## BaAuSc (112̄0) surface (P6̄m2)
ML-r²SCAN results
workfunction: 2.59 eV

## HfZrGa₂ (101) surface (Cmcm)
ML-r²SCAN results
workfunction: 4.31 eV

## La₄Zn₃GaIr₈ (111) surface (Fm3̄m)
ML-r²SCAN results
workfunction: 3.19 eV

## MnAu6Zn (P4/mmm), (112) surface
ML-r²SCAN results
workfunction: 4.87 eV

## Ca₂Ag₄In₃ (202̄1) surface (P3̄m1)
ML-r²SCAN results
workfunction: 3.47 eV

## Sc₂Ca₂Sn (210) surface (P4/mbm)
ML-r²SCAN+rVV10 results
workfunction: 3.19 eV

## CrPd (211) surface (P4/mmm)
ML-r²SCAN results
workfunction: 4.26 eV

## BaCuSn₂ (100) surface (P4/nmm)
ML-r²SCAN+rVV10 results
workfunction: 3.41 eV

## Ca₃ScPd₄ (100) surface (P4/mmm)
ML-r²SCAN results
workfunction: 3.32 eV

## EuPtIn (210) surface (Pnma)
ML-r²SCAN results
workfunction: 3.38 eV

## HfPd₇O₁₂ (100) surface (Im3̄)
ML-r²SCAN results
workfunction: 5.78 eV

## Ta₉B₁₉N₂₅ (011̄1) surface (P3)
ML-PBEsol results
workfunction: 4.18 eV